# Neural-network predictions (not first-principles results)

CdCu2SiTe2Se2 [Fmm2], substitutional zinc on the cadmium site | ML-DD-RSH-CAM (remark: further charges may be stable) | trap level E_t − E_v (1+/0) 0.01 eV
CdO [Fm-3m], substitutional erbium on the cadmium site | ML-HSE06 (remark: further charges may be stable; 4f levels left out) | trap level E_t − E_v (1+/0) 0.95 eV
Ga2SrO4 [P2_1/c], substitutional fluorine on the oxygen site | ML-HSE06 (remark: further charges may be stable) | trap level E_t − E_v (1+/0) 4.11 eV
ZnSnS3 [R3c], Sn on Zn's site | ML-HSE06 (remark: further charges may be stable) | trap level E_t − E_v (1+/0) 1.52 eV
kesterite SnZnCuAgSe4, substitutional strontium on the silver site | ML-r2SCAN+rVV10 with HSE06 band edges (remark: further charges may be stable) | trap level E_t − E_v (1+/0) 0.70 eV
Nb6O19Hf2 [P6_3/m], substitutional tungsten on the niobium site | ML-HSE06 (remark: further charges may be stable) | trap level E_t − E_v (1+/0) 3.59 eV
CaPrAsO [P4/nmm], substitutional fluorine on the oxygen site | ML-HSE06 (remark: further charges may be stable; 4f levels left out) | trap level E_t − E_v (1+/0) 1.26 eV
cubic MgO2, substitutional chlorine on the oxygen site | ML-HSE06 (remark: further charges may be stable) | trap level E_t − E_v (1+/0) 2.05 eV